Learned estimates of DFT results for known or invented materials

[ML-r2SCAN with HSE06 band edges] HfGa₂/BeTe(110) contact (remark: this method failed a lab check): electron injection barrier = 1.71 eV
[ML-r2SCAN with HSE06 band edges] Ag₃Sb/Si(111) contact, with In segregated at the interface (remark: this method failed a lab check): electron injection barrier = 0.71 eV